According to ML-r²SCAN, trigonal boron arsenate (space group No. 152) has a predicted band gap of 5.2 eV. At the ML-r²SCAN level, Sr3NiAl3Ge2 (space group P-62m) shows a predicted band gap of 0.0 eV. At the ML-r2SCAN+rVV10 level, Cs2Sn2Se2S (space group C2/m) shows a predicted band gap of 0.8 eV. According to ML-r²SCAN, Zr6Zn5Sn (space group P-3m1) has a predicted band gap of 0.0 eV. According to ML-r2SCANh, cubic Cu2WAlO4 (space group No. 225) has a predicted band gap of 0.1 eV. At the ML-r²SCAN level, monoclinic ZrMg2Au8 (space group No. 12) shows a predicted band gap of 0.0 eV. According to ML-r²SCAN, rhombohedral ZnW4Fe (space group No. 166) has a predicted band gap of 0.0 eV. At the ML-r2SCAN+U level, monoclinic YCr4Bi3Mo5O26 (space group No. 12) shows a predicted band gap of 1.7 eV. At the ML-r²SCAN level, monoclinic Y5SiTh5 (space group No. 12) shows a predicted band gap of 0.0 eV. At the ML-r2SCAN+U level, SrNiTiO4 (space group C2/c) shows a predicted band gap of 2.6 eV. According to ML-r²SCAN, triclinic PbSeO4·H2O (space group No. 2) has a predicted band gap of 4.2 eV. According to ML-GGA-PBEsol, orthorhombic Y4Cr2Ge5 (space group No. 72) has a predicted band gap of 0.0 eV. According to ML-r²SCAN, orthorhombic Zr2Ni2Ga (space group No. 71) has a predicted band gap of 0.0 eV. According to ML-r²SCAN, monoclinic Zr3Al2Fe4Pd24 (space group No. 12) has a predicted band gap of 0.0 eV. According to ML-r2SCAN+U+rVV10, tetragonal Na2Mn2O3 (space group No. 96) has a predicted band gap of 1.4 eV. According to ML-r²SCAN, orthorhombic CsZr3Ga3Sn4PbCl4 (space group No. 47) has a predicted band gap of 0.0 eV. At the ML-r2SCAN+rVV10 level, orthorhombic NiRbF7 (space group No. 51) shows a predicted band gap of 0.6 eV. According to ML-r²SCAN, rhombohedral Mg3TiCo8 (space group No. 160) has a predicted band gap of 0.0 eV. At the ML-r²SCAN level, Ra4OF6 (space group P42/nmc) shows a predicted band gap of 3.4 eV. According to ML-r²SCAN, tetragonal MnZr4N5 (space group No. 87) has a predicted band gap of 0.0 eV. At the ML-r²SCAN level, tetragonal Hf5Al11 (space group No. 99) shows a predicted band gap of 0.0 eV. According to ML-r2SCAN+rVV10, monoclinic Ag3InF7 (space group No. 15) has a predicted band gap of 0.0 eV. According to ML-r2SCAN+rVV10, Li3AgGa4Se4S4 (space group R3m) has a predicted band gap of 0.2 eV. At the ML-r2SCAN+rVV10 level, RbNdTe2 (space group R-3m) (remark: 4f levels left out) shows a predicted band gap of 1.6 eV.